In place of calculations or measurements, all entries below give a machine-learned model's estimate of what the named method would yield. Some random noise has been added.

In ML-estimated HSE06, the binding energy (neutral pair relative to its separate neutral parts, positive if bound) associated with the nearest-neighbour pair of Sb on the Si sublattice and the Mn-on-Si substitution in SiGe, ordered as zinc blende (the real alloy is random) is 1.42 eV.
What does ML-estimated HSE06 give for the defect-pair binding energy of an extra F atom between lattice sites paired with one Sc atom in an interstitial position at nearest-neighbour distance in MoS2 (P63/mmc) (remark: all defects neutral)? 2.7 eV.
The capture energy (drop in energy on adding one neutral interstitial to the neutral cluster) that ML-estimated HSE06 assigns to the complex formed when a single vanadium interstitial joins a monovacancy with three Mg substituted in its first shell in Si is 1.8 eV.
Q: What is the ML-estimated HSE06 pair dissociation energy (energy needed to split the neutral pair into isolated neutral defects) for the first-neighbour pair formed by Si occupying one As site and the B_Ga substitutional defect in In0.5Ga0.5As, with In and Ga in alternate (001) planes (the real alloy is mostly random)? A: 0.1 eV.
As for a single Sb2In2V defect in germanium, the total binding energy (energy released on assembling the neutral cluster from isolated neutral defects) with ML-estimated HSE06 comes out at 5.3 eV.
Within ML-estimated r2SCAN, the interface segregation energy (lowest-energy interface site minus semiconductor bulk site) for an interstitial Cl atom at the interface that Si(001) forms with amorphous Ta0.9Nb0.1O2.5 (remark: an idealized interface; a learned potential made the glass) comes to -2.9 eV.
We report the ML-estimated HSE06 total binding energy (neutral cluster relative to all its separate neutral parts, positive if bound) for the Se2Mg2V complex in silicon as 8.6 eV.
Using ML-estimated r2SCAN+rVV10, we find that the interfacial work of separation (both surfaces relaxed, impurity retained by the one that binds it more strongly) for Sn(100) bonded to VN(001) (rock salt structure) with F at a coverage of 0.38 ML in between (remark: this method has passed no lab check, and failed one on pairs that react) is 0.95 J/m2.
Q: What is the ML-estimated r2SCAN+rVV10 relaxed separation energy per unit area for Ag(111) on Fe2P-type Pd2Si(11-21) with 1.2e15 atoms/cm² of C between them (remark: this method has passed no lab check, and failed one on pairs that react)? A: 1.2 J/m².
We report the ML-estimated r2SCAN segregation energy (negative when the best interface site is more stable than a site inside the semiconductor) for interstitial Co at the buried interface of amorphous HfO2-covered Si3Ge(001) (remark: an idealized interface; a learned potential made the glass) as -0.7 eV.
Going by ML-estimated r2SCAN, the relaxed work of separation for Cu(111) bonded to cuprite-type Cu2O(111) with B at a coverage of 2/3 ML in between (remark: not checked against measurements) should be 2.1 J/m².
For a vacancy with one B on neighbouring lattice sites in germanium after capturing the Zr interstitial (remark: all defects neutral), the ML-estimated HSE06 incremental interstitial binding energy is 4.2 eV.
Next is Bi(0001) in contact with rock salt-type VC(001) across an interface containing 8.8 atoms/nm² of B (remark: not checked against measurements), where ML-estimated r2SCAN puts the relaxed adhesion energy (work per area to split the interface, minimized over which surface keeps the impurity) at about 0.3 J/m2.
Estimated neutral-pair binding energy for a single Re atom replacing Be immediately neighbouring W at an interstitial site in BeO (P63mc) (ML-estimated HSE06): 2.0 eV.
This section concerns a single Cl interstitial at the interface of SiGe(001) with an overlayer of LaPd3 (remark: an idealized interface), whose segregation energy (dopant energy at the best interface site minus that inside the semiconductor) in ML-estimated r2SCAN is about -3.9 eV.
In this work, the binding energy for H occupying one N site adjacent to Bi occupying one N site in GaN (P63mc) (remark: all defects neutral) at the ML-estimated HSE06 level is about 0.8 eV.
Next is the PtGe2/Ge(111) interface with Ag at an interstitial site (remark: an idealized interface), where ML-estimated r2SCAN puts the solute segregation energy (energy with the dopant at its preferred interface site less that with it in the semiconductor) at -1.6 eV.
